Properties predicted by machine learning:

Calculations on Sc2MoMn3 (R-3m) with ML-DFT-r2SCAN yield a plasma frequency ω_p of 2.55 eV.
Calculations on Ca7Cu12B12 (No. 166) with ML-DFT-r2SCAN yield a plasma frequency ω_p of 2.52 eV.
Calculations on Ge2BiSbTePt (C2) with ML-DFT-r2SCAN yield a plasma frequency ω_p of 1.58 eV.
With ML-DFT-r2SCAN, we obtain for Sc3TiIn4 (Fd-3m) a plasma frequency ω_p of 2.33 eV.
Calculations on La6SbPt5 (No. 12) with ML-r2SCAN+rVV10 yield a plasma frequency ω_p of 3.06 eV.
With ML-r2SCAN+U+rVV10, we obtain for LiMn3I8 (R-3m) a plasma frequency ω_p of 1.38 eV.
Calculations on MgRu2Si (No. 63) with ML-DFT-r2SCAN yield a plasma frequency ω_p of 4.45 eV.
Calculations on Ag10SbTe4F3 (Pm) with ML-DFT-r2SCAN yield a plasma frequency ω_p of 1.63 eV.
Calculations on Pt2Cu3Mn2 (No. 12) with ML-DFT-r2SCAN yield a plasma frequency ω_p of 3.81 eV.
With ML-DFT-r2SCAN, we obtain for NbIr (No. 51) an intraband plasma energy at the r2SCAN level of 5.93 eV.
Calculations on Pt6PbSn (No. 225) with ML-DFT-r2SCAN yield a plasma frequency ω_p of 2.10 eV.
With ML-DFT-r2SCAN, we obtain for Zr3Sc6TiAl3Zn4Cu3 (No. 25) a plasma frequency ω_p of 2.08 eV.
With ML-DFT-r2SCAN, we obtain for MgZr2Cu (No. 38) a plasma frequency ω_p of 2.94 eV.
Calculations on Mo2Pd (No. 12) with ML-DFT-r2SCAN yield a plasma frequency ω_p of 4.93 eV.
Calculations on Rh4CuMg3 (P4/mmm) with ML-DFT-r2SCAN yield a plasma frequency ω_p of 5.90 eV.
Calculations on PdAu2N8 (No. 71) with ML-DFT-r2SCAN yield a plasma frequency ω_p of 2.43 eV.
With ML-r2SCAN+rVV10, we obtain for Zr2NiRu (No. 123) a plasma frequency ω_p of 4.41 eV.
With ML-DFT-r2SCAN, we obtain for La6Y4Si5Ru5 (R3) a plasma frequency ω_p of 1.38 eV.
With ML-DFT-r2SCAN, we obtain for HfTi2N2 (R-3m) a plasma frequency ω_p of 3.14 eV.
With ML-DFT-r2SCAN, we obtain for CrNiRhCuH4 (No. 119) a plasma frequency ω_p of 3.68 eV.
With ML-DFT-r2SCAN, we obtain for Cs2Ir2Cu4P5 (No. 139) a plasma frequency ω_p of 3.49 eV.
Calculations on Hf4PdCuP2 (Pm) with ML-DFT-r2SCAN yield a plasma frequency ω_p of 3.24 eV.
Calculations on Ca2Pt3Al9 (C2/c) with ML-DFT-r2SCAN yield a plasma frequency ω_p of 2.94 eV.
With ML-DFT-r2SCAN, we obtain for Pt5VSi (P4/mmm) a plasma frequency ω_p of 3.48 eV.
Calculations on V2Rh5Ir (No. 38) with ML-DFT-r2SCAN yield a plasma frequency ω_p of 4.73 eV.
With ML-DFT-r2SCAN, we obtain for HoRh2 (No. 115) a plasma frequency ω_p of 3.42 eV.
Calculations on Zr12In8Sb6S9N3 (No. 25) with ML-DFT-r2SCAN yield a plasma frequency ω_p of 2.59 eV.
Calculations on Hf4SnC3 (No. 194) with ML-DFT-r2SCAN yield a plasma frequency ω_p of 4.35 eV.
Calculations on Mg4NbPd5 (P4/mmm) with ML-DFT-r2SCAN yield a plasma frequency ω_p of 5.26 eV.
Calculations on Ba2Pd4InSb3 (No. 115) with ML-DFT-r2SCAN yield a plasma frequency ω_p of 4.07 eV.
Calculations on Ca3Ce4GaAs3N2 (No. 156) with ML-DFT-r2SCAN yield a plasma frequency ω_p of 0.94 eV.
Calculations on TaNbIn (No. 107) with ML-DFT-r2SCAN yield a plasma frequency ω_p of 4.14 eV.